crystal  space group  system  theory  E_surf [J m-2]
Mg3CdTe4  I-42m  (110) surface  ML-r²SCAN  0.4
Zn5Ca2Ge3(032) slab  Pccn  -  ML-r²SCAN  0.9
RaCu2Li3Ge(12-32) slab  R3m  -  ML-r²SCAN  0.6
Pb3V2Te6  R-3c  (01-12) surface  ML-r²SCAN  0.2